* Ba4W4CSe3O24 (P21/c): ML-DFT-r2SCAN high-frequency relative permittivity 3.6